Values estimated by a neural network for possibly hypothetical materials

According to ML-r2SCAN shifted to the HSE06 gap with spin–orbit coupling, ordered W0.25Mo0.75S2 [P-6m2] has a direct absorption at 589 nm of 5.6 per μm.
According to ML-r2SCAN+rVV10 shifted to the HSE06 gap, WOTe4Cl4 [P-1] has a direct absorption at 589 nm of 23.7 per μm.
At the ML-r2SCAN+rVV10 shifted to the HSE06 gap level, MgLaAgS3 [Pnma] shows a direct absorption at 589 nm of 0.0 per μm.
At the ML-r2SCAN shifted to the HSE06 gap level, Gd3Ge2CN6F3 [Pnma] shows a direct absorption at 589 nm of 0.0 per μm.
At the ML-r2SCAN+rVV10 shifted to the HSE06 gap level, C7H9BrClNO4 [P-1] shows a direct absorption at 589 nm of 0.0 per μm.
According to ML-r2SCAN+rVV10 shifted to the HSE06 gap, SnAlAgTe4 [I-4] has a direct absorption at 589 nm of 20.0 per μm.
At the ML-r2SCAN+rVV10 shifted to the HSE06 gap level, AcNaO2 [R-3m] shows a direct absorption at 589 nm of 0.0 per μm.
According to ML-r2SCAN shifted to the HSE06 gap, Zn2Sb2O7 [Imma] has a direct absorption at 589 nm of 0.0 per μm.
At the ML-r2SCAN shifted to the HSE06 gap level, CsSc3F10 [P4122] shows a direct absorption at 589 nm of 0.0 per μm.
At the ML-r2SCAN+rVV10 shifted to the HSE06 gap level, C4H4GeO6 [Pbca] shows a direct absorption at 589 nm of 0.0 per μm.
At the ML-r2SCAN+rVV10 shifted to the HSE06 gap level, C3H6MnN4O4 [Pca2_1] shows a direct absorption at 589 nm of 0.0 per μm.
At the ML-r2SCAN shifted to the HSE06 gap level, Sn15HfH64 [P1] shows a direct absorption at 589 nm of 0.0 per μm.
According to ML-r2SCAN+U shifted to the HSE06 gap, Bi2CaTaO6 [P21/c] has a direct absorption at 589 nm of 2.6 per μm.
At the ML-r2SCAN+rVV10 shifted to the HSE06 gap level, CrRb2Se2 [P4_2/nmc] shows a direct absorption at 589 nm of 0.5 per μm.
According to ML-r2SCAN shifted to the HSE06 gap, Al15Sc2SrK7O30 [R32] has a direct absorption at 589 nm of 0.0 per μm.
According to ML-r2SCAN shifted to the HSE06 gap, NbLi2OF5 [Cm] has a direct absorption at 589 nm of 0.0 per μm.
According to ML-r2SCAN shifted to the HSE06 gap, Nb2Ag2RaO7 [Imm2] has a direct absorption at 589 nm of 0.0 per μm.
According to ML-r2SCAN+rVV10 shifted to the HSE06 gap, In2ZnTeSe3 [P2/m] has a direct absorption at 589 nm of 2.8 per μm.
According to ML-r2SCAN shifted to the HSE06 gap, YbLa2SrK10B17O36 [R3c] has a direct absorption at 589 nm of 0.0 per μm.
According to ML-r2SCAN+rVV10 shifted to the HSE06 gap, Ba2LuSe3Br [P4/nmm] has a direct absorption at 589 nm of 0.0 per μm.
At the ML-r2SCAN+rVV10 shifted to the HSE06 gap level, Ge2F3Cl [C2/m] shows a direct absorption at 589 nm of 0.0 per μm.
At the ML-r2SCAN+U+rVV10 shifted to the HSE06 gap level, InTeTcF6 [P3] shows a direct absorption at 589 nm of 0.0 per μm.
At the ML-r2SCAN+rVV10 shifted to the HSE06 gap level, Mo2AgKCs2S8 [P-1] shows a direct absorption at 589 nm of 0.2 per μm.
According to ML-r2SCAN shifted to the HSE06 gap, NaIn2MoRuO9 [C2] has a direct absorption at 589 nm of 0.2 per μm.
At the ML-r2SCAN+rVV10 shifted to the HSE06 gap level, BiPbRbCl6 [P-31c] shows a direct absorption at 589 nm of 0.0 per μm.
According to ML-r2SCAN+rVV10 shifted to the HSE06 gap, TlInAtCl [R3m] has a direct absorption at 589 nm of 1.1 per μm.
At the ML-r2SCAN+U shifted to the HSE06 gap level, IrNdSbO6 [P312] shows a direct absorption at 589 nm of 10.5 per μm.
At the ML-r2SCAN shifted to the HSE06 gap level, strontium pyroantimonate (Sr2Sb2O7) [Imma] shows a direct absorption at 589 nm of 0.0 per μm.
At the ML-r2SCAN+U+rVV10 shifted to the HSE06 gap level, K3Rb3UCd3I3Cl24 [Cm] shows a direct absorption at 589 nm of 0.2 per μm.
According to ML-r2SCAN+rVV10 shifted to the HSE06 gap, Y4Te3S4 [P2_1] has a direct absorption at 589 nm of 4.8 per μm.
According to ML-r2SCAN shifted to the HSE06 gap, Rh3La2CaF18 [P-1] has a direct absorption at 589 nm of 2.1 per μm.
According to ML-r2SCAN shifted to the HSE06 gap, ErNiS2 [Pnma] has a direct absorption at 589 nm of 16.0 per μm.